Neural-network predictions for known or invented materials (not simulated directly)

- orthorhombic Ba2BSe3 [Pnma]: ML-r2SCAN+rVV10 (remark: without LO-TO splitting) ω_max(Γ) 728 cm-1